A fitted model's guesses (not simulated directly).

Calculations on AuNi3As8 (space group R-3) with ML-r2SCAN meta-GGA yield a shear sound velocity of 2.99 km/s.
With ML-r2SCAN+U shifted to the HSE06 gap, we obtain for FeSb3As4O16 (space group Pm) a theoretical maximum power conversion efficiency of a 0.5 μm thick solar cell from direct absorption of 11.4 %.
With ML-r2SCAN meta-GGA, we obtain for ZnAu4Mg2La (space group R-3m) a stiffness matrix element C11 of 138 GPa.
Calculations on the ordered Ta0.75Nb0.25Mn (112) surface (space group Pmmm) with ML-r2SCAN meta-GGA yield a mean tensile surface stress (τ11 + τ22)/2 of 3.32 N/m.
With ML-r2SCAN+rVV10, we obtain for ordered Mg0.1Cd0.7Hg0.2Te (space group P3221) a me* in the ab plane of 0.106 mₑ.
With ML-r2SCAN+SOC, we obtain for AgTl4Sr3Br11 (space group Cmc21) a spin-splitting parameter α of the conduction band of 0.2344 eV Å.
Calculations on Sr9Ti4In6Au8 (space group C2/m) with ML-r2SCAN meta-GGA yield a cohesion energy calculated with SO coupling of 3.46 eV atom⁻¹.
Calculations on YK2RbF6 (space group P21/c) with ML-r2SCAN meta-GGA yield a me* (DOS) of 0.57 mₑ.
Calculations on Sn2CuO5 (space group Cmcm) with ML-HSE06 hybrid DFT yield a refractive index of 1.97.
Calculations on Rb3HCl2 (space group P-3m1) with ML-r2SCAN+SOC yield a r2SCAN band gap with spin-orbit coupling of 3.95 eV.
With ML-r2SCAN meta-GGA, we obtain for Sc4RhAgNi2 (space group R-3m) an unscreened free-electron (Drude) plasma energy of 4.87 eV.
Calculations on Mn2GeO6 (space group Pmn21) with ML-r2SCAN+U yield a spontaneous magnetization of 0.002 T.
Calculations on Er(10-11) deposited on Y2Si2O7(110) with ML-r2SCAN+rVV10 yield an interface dipole barrier of 1.08 eV.
Calculations on P5F9NO4 (space group Ibam) with ML-r2SCAN+rVV10 shifted to the HSE06 gap yield a photon energy at which the direct absorption coefficient reaches 1 μm⁻¹ of 5.35 eV.
Calculations on Zn2SiSe4 (space group Fddd) with ML-r2SCAN meta-GGA yield a phonon free energy Fph(1000 K) of -406 meV per atom.
Calculations on a N-for-O substitution (N_O) in ULi4O5 (space group I4/m) (optimal growth conditions for forming the defect) with ML-r2SCAN with HSE06 band edges (remark: further charges may be stable) yield an E_f(q = 0, EF = E_VBM) of 3.35 eV.
Calculations on NiPd2In3 (space group P4/mmm) with ML-r2SCAN meta-GGA yield a daylight transmission at 10 nm thickness of 35.8 %.
Calculations on tetragonal zirconia-type HfO2(001) with a TiN(001) overlayer with ML-r2SCAN+rVV10 (remark: this method failed a lab check) yield an equilibrium wetting angle θeq of 111 degrees.
With ML-r2SCAN meta-GGA, we obtain for Mg4In5Bi (space group Pmmm) a stiffness matrix element C12 of 35 GPa.
With ML-r2SCAN meta-GGA, we obtain for Pd5PtLa6 (space group Immm) an interband contribution to ε2 at 0.75 eV of 6.5.
With ML-r2SCAN+U and HSE06, we obtain for Fe9Hf3Rb4Te18 (space group Cm) a largest effective transverse piezoelectric coefficient of a clamped film of 0.162 C/m2.
With ML-r2SCAN+U, we obtain for Ba2GeScO6 (space group Fm-3m) an rms Fermi velocity ⟨v_F²⟩^(1/2) of 1.77 ×10⁵ m/s.
Calculations on CrZr2F5Se (space group Cm) with ML-r2SCAN+rVV10 yield a stiffness matrix element C12 of 40 GPa.
Calculations on AgNiIn3Al2Te4 (space group I-4) with ML-r2SCAN+rVV10 yield an rms Fermi velocity ⟨v_F²⟩^(1/2) of 3.11 ×10⁵ m/s.